A fitted model's guesses for materials that may not exist (not calculations)

ZrMoB (C2, No. 5); ML-r²SCAN; resistivity at 300 K 42.7 μΩ cm